Surrogate-model predictions (not simulated directly).

[ML-r2SCAN+rVV10] Ti(0001)–PdCoO2(01−11) (delafossite structure) interface (remark: this method failed a lab check): work of separation = 5.5 J/m²
[an ML model of the study of adsorption in HSE06+D4 (starting from r2SCAN's structures)] FePb2 (I4/mcm), (321) surface: adsorption energy of S by HSE06+D4 = -1.3 eV
[ML-r²SCAN] Co2ZnPd (Fm-3m): shear modulus = 58 GPa
[ML-r2SCAN+rVV10 with HSE06 band edges] CuAu(101)–Al2SiO5(101) (andalusite structure) interface: electron barrier = 3.1 eV
[ML-HSE06+SOC] InN–Ga0.375Al0.625N heterointerface (substrate: AlN(10−10)) (remark: this method failed a lab check): hole barrier from the first layer into the second = 1.3 eV
[ML-r2SCAN+rVV10, quasi-harmonic to first order] orthorhombic Al4CdCsDyS2Te7 (Cmcm): mean linear thermal expansion at 300 K by r2SCAN = 13 10⁻⁶/K
[ML-HSE] amorphous Al0.47Si0.38Ta0.15O1.315N0.35 (remark: a learned potential made the glass): predicted gap with tail states = 4.0 eV
[ML-r2SCAN+U] trigonal CdNiO2 (P3m1): formation energy = -1.1 eV per atom
[ML-r²SCAN] orthorhombic B4FeHf (Cmmm), Fe_B + B_Fe antisite pair, charge: 0: energy to exchange two nearby atoms = 3.5 eV
[ML-HSE] hexagonal Ga3N2Ti6 (P6_3/mcm): predicted band gap = 0.0 eV
[ML-r²SCAN] monoclinic BaEu8H32Mg3 (Cm): formation energy = -0.5 eV per atom
[ML-r²SCAN] PdGa on 3C-SiC(110): interface energy = 2.2 J/m²
[ML-r²SCAN] orthorhombic O12Si5Tl4 (Cmmm): bulk modulus = 29 GPa
[ML-r2SCAN+D3] amorphous Ge18As8Sb10Te29Se35 (remark: a learned potential made the glass): predicted gap without tail states = 1.3 eV
[ML-DD-RSH-CAM] rhombohedral InTe (R-3m), substitutional arsenic impurity at the tellurium site (As_Te) (remark: further charges may be stable): transition level above valence band (0/-1) = 0.0 eV
[ML-r2SCAN+rVV10 with HSE06 band edges] K2O(111)/InS(100) junction: valence offset (film less substrate) = 1.4 eV
[ML-r²SCAN] tetragonal BaP4Ru2(321) slab (I4/mmm): work function = 3.7 eV
[ML-r2SCAN+rVV10 with HSE06 band edges] P63/mmc Zr(10-11) on Cmcm SnSe(010) (remark: this method failed a lab check): electron barrier = 0.0 eV
[ML-r²SCAN] Cu2Mn3Te4 (Pbcn): hole mass = 0.7 m_e
[ML-r²SCAN] Ni6SiB (Pmc21), (121) surface: surface energy = 2.3 J/m²
[ML-r²SCAN] orthorhombic B2Ge2Pt7 (Cmmm), neutral platinum monovacancy (V_Pt), Pt-rich conditions: formation energy = 0.6 eV
[ML-r2SCAN+rVV10 with HSE06 band edges] 1L BiOBr in contact with Sb(0001) (remark: this method failed a lab check): electron barrier = -0.2 eV
[ML-r²SCAN] amorphous (In2O3)0.307(SnO2)0.523(ZrO2)0.17 (remark: a learned potential made the glass): static dielectric constant = 16
[ML-r2SCAN+rVV10] amorphous (WO3)0.958(P2O5)0.042 (remark: a learned potential made the glass): density = 5.1 g/cm³